CaO₂H₂(0001) [P3̄m1] on top of SrS₂(100) [I4/mcm]
functional: ML-r2SCAN+rVV10
remark: this method failed a lab check
work of separation: 0.53 J/m2

YTm3Tl4Se8 [Cmm2]
functional: ML-r2SCAN+rVV10
direction-averaged phonon thermal conductivity of the isotopically pure crystal at 300 K from the Boltzmann transport equation with r2SCAN: 0.88 W m-1 K-1

RuO2 on 6H-SiC(0001)
functional: ML-r2SCAN with HSE06 band edges
remark: this method failed a lab check
n-type Schottky barrier height: 1.62 eV

monolayer α-In2Se3 (tetrahedral In down) on Ru(10-10)
functional: ML-r2SCAN+rVV10 with HSE06 band edges
remark: this method failed a lab check
n-type Schottky barrier height: 0.24 eV